{"formula": "I4/mmm Cs2HgO2(110) on P63/mmc MoSe2(0001), fit 2", "xc": "ML-r2SCAN+rVV10 with HSE06 band edges", "band offset VBM(Cs2HgO2) − VBM(MoSe2) [eV]": 0.13}
{"formula": "tetragonal Sr3SiO5 (110) on an orthorhombic TaVO5 (100) substrate", "xc": "ML-r2SCAN+rVV10 with HSE06 band edges", "band offset VBM(Sr3SiO5) − VBM(TaVO5) [eV]": 1.74}